ML estimates for possibly hypothetical materials

According to ML-r2SCAN, the Mn$_{2}$Am$_{6}$Y$_{2}$N$_{9}$ (201) surface (P$\bar{1}$) has a specific surface energy of 1.20 J/m^2.
According to ML-RPBE, the GaRu (110) surface (Pm$\bar{3}$m) has a N adsorption energy (RPBE) of -0.12 eV.